ML-HSE06 + spin-orbit coupling gives In0.125Ga0.875As/In0.3125Ga0.6875As0.75P0.25 on InP(001) (remark: this method failed a lab check) a valence band offset (In0.125Ga0.875As relative to In0.3125Ga0.6875As0.75P0.25) of 0.1 eV.

ML-r²SCAN predicts that largely disordered CdPt on amorphous ZrO2 (remark: a learned potential made the glass) has an unrelaxed work of separation of 1.4 J/m2.

ML-r²SCAN predicts that amorphous Zr31Fe31Pd38 (remark: a learned potential made the glass) has a formation energy relative to the pure elements of -0.3 eV/atom.

ML-r²SCAN predicts that InSr8Zn2 in P2/c has a shear modulus G of 9 GPa.

ML-HSE06 + spin-orbit coupling gives N2HgSnTeSe3 in Cm a hole mass of 0.6 m_e.

ML-r²SCAN predicts that CaO5Si2 (100) in Pnma has a surface energy σ of 0.7 J/m2.

ML-HSE06 predicts that TiISeCl in R3m has a predicted Eg of 1.0 eV.

ML-r2SCAN with HSE06 band edges gives interstitial N in AuAlN2 in Pmc21 (remark: further charges may be stable) a (0/1−) thermodynamic transition level above the valence band edge of 1.4 eV.

ML-r2SCAN+rVV10 predicts that Cr2Lu3N3O18 in Aem2 has a CBM effective mass of 7 m_e.

ML-HSE06 predicts that Na4SnTe4 in P212121 has a predicted Eg of 1.8 eV.

ML-r²SCAN gives amorphous As80Al20 oxynitride with 9% N (remark: a learned potential made the glass) an energy of formation (E_form) of -2.0 eV/atom.

ML-r²SCAN gives an amorphous SiO2/HfO2 gate stack with 3.6×10¹⁴ cations/cm² in its 50% Nb–50% Ta oxide dipole layer (remark: a learned potential made the glass; this method failed a lab check; the HfO2 is largely crystalline) a ΔVth of -0.22 V.